Rough figures, taken from calculations and perturbed at random

HfO2 (Pca21), Mg in place of one Hf atom paired with a Zr atom occupying a Hf site
functional: approximate HSE06
remark: the host may rearrange around Mg_Hf–Zr_Hf(+1); the host may rearrange around Mg_Hf(+1)
binding energy for E_F pinned at the host's own trapped hole's level: 0.69 eV

wurtzite GaN, O replacing a N atom paired with the N vacancy
functional: approximate HSE06
thermodynamic +4/+2 level above the valence band: -0.36 eV